Compound & Symmetry & Case & Method & Remark & Result \\
\hline
amorphous La60Si24Al16 oxide & - & - & ML-r2SCAN & a learned potential made the glass & formation energy -3.46 eV/atom \\
trigonal La$_{12}$In$_4$SiGeS$_{28}$ & P$\bar{3}$m1 & - & ML-r2SCAN & - & bulk modulus 61 GPa \\
ZnSe/Al0.1875Ga0.8125P on GaP(001) & - & - & ML-HSE06 with spin–orbit coupling & this method failed a lab check & electron barrier from the first layer into the second 0.05 eV \\
film of MoS$_2$(0001) [P6$_3$/mmc] on Si(110) [Fd$\bar{3}$m], lattice match 2 & - & - & ML-r2SCAN+rVV10 with HSE06 band edges & - & valence offset (film less substrate) -0.05 eV \\
tetragonal HfPd$_4$PtPb$_2$(411) slab & I4/mmm & - & ML-r2SCAN & - & work function 4.23 eV \\
orthorhombic La$_4$Mg$_5$AlVGe$_7$ & Cmc2$_1$ & - & ML-r2SCAN & - & estimated band gap 0.00 eV \\
largely disordered Y3Mg on amorphous HfSiO4 & - & - & ML-r2SCAN & a learned potential made the glass; this method failed a lab check & effective work function 3.62 eV \\
rhombohedral SrZnSi$_3$O$_8$(21$\bar{3}$1) slab & R$\bar{3}$m & - & ML-r2SCAN & - & surface energy 1.02 J/m² \\
monoclinic CaCu$_2$SiTeSe$_3$ & Cm & - & ML-r2SCAN & - & mean electron effective mass 0.31 electron masses \\
monoclinic BaGa$_2$TeS$_6$ & C2/c & - & ML-r2SCAN & without LO-TO splitting & highest zone-center phonon frequency 402 cm⁻¹ \\
Gd3Fe2Ru3O12 & I4/mmm & - & ML-r2SCAN & - & shear modulus 75 GPa \\
triclinic Hg$_6$H$_{20}$CrCoO$_{16}$ & P$\bar{1}$ & - & ML-r2SCAN+U+rVV10 & - & hole mass 11.4 m_e \\
InGaAs (In fraction 0.8125)/MgSSe (Se fraction 0.375) interface on a (001) InP substrate & - & - & ML-HSE06 with spin–orbit coupling & this method failed a lab check & hole barrier from the first layer into the second 2.03 eV \\
triclinic BaMg$_3$GeN$_4$ & P$\bar{1}$ & - & ML-r2SCAN & - & mean lattice thermal conductivity with one isotope of each element at 300 K by the Boltzmann equation in r2SCAN 5.1 W/(m K) \\
monoclinic VPd$_8$Zn$_2$ & C2/m & - & ML-r2SCAN, quasi-harmonic to first order & - & mean linear thermal expansion at 300 K by r2SCAN 13.1 10⁻⁶/K \\
In0.875Al0.125Sb/InSb on CdTe(110) & - & - & ML-HSE06 with spin–orbit coupling & this method failed a lab check & electron barrier from the first layer into the second -0.10 eV \\
BaGaIO6 & P312 & neutral O vacancy, O-rich & ML-r2SCAN & - & formation energy 2.11 eV \\
MnSm2Te4 & C2/m & at 300 K & ML-r2SCAN+rVV10 & - & isotopically pure lattice thermal conductivity 1.43 W/(m K) \\
Hf9MnFe2Ge9 & C2/m & - & ML-r2SCAN & - & estimated band gap 0.00 eV \\
Ca$_{14}$Fe$_{73}$Hf$_{13}$ metallic glass & - & - & ML-r2SCAN & a learned potential made the glass & density 7.21 g/cm³ \\
CdS0.25Se0.4375Te0.3125/In0.375Ga0.625As on InP(001) & - & - & ML-HSE06 with spin–orbit coupling & this method failed a lab check & electron barrier from the first layer into the second -0.10 eV \\
CsCdPO4 & P21 & - & ML-r2SCAN & without LO-TO splitting & highest zone-center phonon frequency 1096 cm⁻¹ \\
tetragonal Y$_2$Zn$_9$Pd$_5$Pb & P4/mbm & - & ML-r2SCAN & - & resistivity at 300 K 30.8 μΩ cm \\
Co2MnSi(111) on top of IrBi2(010) [Pnnm] & - & - & ML-r2SCAN+rVV10 with HSE06 band edges & this method failed a lab check & electron barrier 0.09 eV \\
α-In$_2$Se$_3$ monolayer (octahedral In down) contacted by NbS$_2$ & - & - & ML-r2SCAN+rVV10 with HSE06 band edges & this method failed a lab check & electron barrier 0.71 eV \\
In(001) [I4/mmm] on top of BAs(110) [F$\bar{4}$3m] & - & - & ML-r2SCAN+rVV10 with HSE06 band edges & this method failed a lab check & electron barrier 1.51 eV \\
orthorhombic BaPd$_5$P$_2$ & Immm & - & ML-r2SCAN & - & estimated band gap 0.00 eV \\
amorphous Sn0.8Zr0.2O2 on GaN & - & - & ML-r2SCAN with hybrid band edges & a learned potential made the glass; this method failed a lab check & electron barrier -0.73 eV \\
amorphous Mg0.8Si0.2O1.2 on 4H-SiC & - & - & ML-r2SCAN with hybrid band edges & a learned potential made the glass; this method failed a lab check & electron barrier 0.67 eV \\
monoclinic NiHgSiPS$_2$ & C2/m & - & ML-HSE06 & - & estimated band gap 1.29 eV \\
ZnSSe (Se fraction 0.875)/HgZnS (Hg fraction 0.4375) interface on a (001) GaAs substrate & - & - & ML-HSE06 with spin–orbit coupling & this method failed a lab check & electron barrier from the first layer into the second -0.95 eV \\
hexagonal SrS$_2$ (strontium disulfide) & P6$_3$/mmc & (0001) surface plane, from the bulk band edges & ML-r2SCAN+rVV10 & - & ionization potential 5.93 eV \\